{"formula": "Ta2O5-GeO2-PbO-La2O3 glass (molar ratio 29.9:50.3:13.6:6.1)", "xc": "ML-r²SCAN", "remark": "a learned potential made the glass", "static dielectric constant": 14.3}
{"formula": "Se73As20Ge7 glass", "xc": "ML-r²SCAN", "remark": "a learned potential made the glass", "static dielectric constant": 9.4}
{"formula": "Te44Ga42Se14 glass", "xc": "ML-r²SCAN", "remark": "a learned potential made the glass", "static dielectric constant": 14.8}
{"formula": "TiO2-doped ZnO glass (10 mol% TiO2)", "xc": "ML-r²SCAN", "remark": "a learned potential made the glass", "static dielectric constant": 13.8}
{"formula": "SiO2-La2O3-B2O3 glass (molar ratio 81:12.5:6.5)", "xc": "ML-r²SCAN", "remark": "a learned potential made the glass", "static dielectric constant": 7.36}
{"formula": "amorphous Ta62Se17Te14Ga7 oxide", "xc": "ML-r²SCAN", "remark": "a learned potential made the glass", "static dielectric constant": 16.9}
{"formula": "As40Se37Mg23 glass", "xc": "ML-r²SCAN", "remark": "a learned potential made the glass", "static dielectric constant": 12.6}
{"formula": "Al0.66Si0.23Nb0.11O0.69N0.69 glass", "xc": "ML-r²SCAN", "remark": "a learned potential made the glass", "static dielectric constant": 10.8}
{"formula": "Se65S22Ge13 glass", "xc": "ML-r²SCAN", "remark": "a learned potential made the glass", "static dielectric constant": 6.90}
{"formula": "In2O3-SiO2-SnO2 glass (molar ratio 29:37.4:33.5)", "xc": "ML-r²SCAN", "remark": "a learned potential made the glass", "static dielectric constant": 11.8}
{"formula": "Te74Ge19Se7 glass", "xc": "ML-r²SCAN", "remark": "a learned potential made the glass", "static dielectric constant": 26.9}
{"formula": "Hf0.7B0.3O0.78N0.72 glass", "xc": "ML-r²SCAN", "remark": "a learned potential made the glass", "static dielectric constant": 19.2}
{"formula": "amorphous Ta79N21 oxide", "xc": "ML-r²SCAN", "remark": "a learned potential made the glass", "static dielectric constant": 19.0}
{"formula": "S64Al36 glass", "xc": "ML-r²SCAN", "remark": "a learned potential made the glass", "static dielectric constant": 8.6}
{"formula": "La2O3-HfO2-Al2O3 glass (molar ratio 30:57.1:12.9)", "xc": "ML-r²SCAN", "remark": "a learned potential made the glass", "static dielectric constant": 20.0}
{"formula": "amorphous Mo44Ta34Ti18Hf4 oxide", "xc": "ML-r²SCAN", "remark": "a learned potential made the glass", "static dielectric constant": 17.5}
{"formula": "amorphous Y60Si25Al15 oxide", "xc": "ML-r²SCAN", "remark": "a learned potential made the glass", "static dielectric constant": 13.2}
{"formula": "Te42S30Si20As8 glass", "xc": "ML-r²SCAN", "remark": "a learned potential made the glass", "static dielectric constant": 11.5}
{"formula": "S64Se23Ge13 glass", "xc": "ML-r²SCAN", "remark": "a learned potential made the glass", "static dielectric constant": 5.70}
{"formula": "TeO2/SrO-doped La2O3 glass (14.4 mol% TeO2 and 5.4 mol% SrO)", "xc": "ML-r²SCAN", "remark": "a learned potential made the glass", "static dielectric constant": 25.1}
{"formula": "S44Se28Ge22As6 glass", "xc": "ML-r²SCAN", "remark": "a learned potential made the glass", "static dielectric constant": 6.53}
{"formula": "B2O3-K2O-SiO2-Al2O3 glass (molar ratio 35.5:20.7:34.7:9.1)", "xc": "ML-r²SCAN", "remark": "a learned potential made the glass", "static dielectric constant": 5.28}
{"formula": "amorphous B37Nb32Hf22Li9 oxide", "xc": "ML-r²SCAN", "remark": "a learned potential made the glass", "static dielectric constant": 12.6}
{"formula": "amorphous La17Sb4Se79", "xc": "ML-r²SCAN", "remark": "a learned potential made the glass", "static dielectric constant": 17.3}
{"formula": "Zr0.54Sc0.29Ta0.17O0.23N1.14 glass", "xc": "ML-r²SCAN", "remark": "a learned potential made the glass", "static dielectric constant": 28.6}
{"formula": "Si39Al33As18Se10 glass", "xc": "ML-r²SCAN", "remark": "a learned potential made the glass", "static dielectric constant": 13.1}
{"formula": "Al2O3-doped ZnO glass (9.9 mol% Al2O3)", "xc": "ML-r²SCAN", "remark": "a learned potential made the glass", "static dielectric constant": 11.3}
{"formula": "La2O3-TeO2 glass (molar ratio 40.8:59.2)", "xc": "ML-r²SCAN", "remark": "a learned potential made the glass", "static dielectric constant": 18.8}
{"formula": "SiO2-MgO-CaO glass (molar ratio 71:20:9)", "xc": "ML-r²SCAN", "remark": "a learned potential made the glass", "static dielectric constant": 5.72}
{"formula": "amorphous Cr73La27 oxide", "xc": "ML-r²SCAN", "remark": "a learned potential made the glass", "static dielectric constant": 14.1}
{"formula": "Ge52Sb27Si21 glass", "xc": "ML-r²SCAN", "remark": "a learned potential made the glass", "static dielectric constant": 22.9}
{"formula": "Ge52Se18Te16S14 glass", "xc": "ML-r²SCAN", "remark": "a learned potential made the glass", "static dielectric constant": 23.4}